At the ML-r2SCAN meta-GGA level, amorphous iron-hafnium-phosphorus (68 at.% Fe, 10 at.% Hf and 22 at.% P) (remark: a learned potential made the glass) shows a volumetric mass density of 8.2 g/cm^3.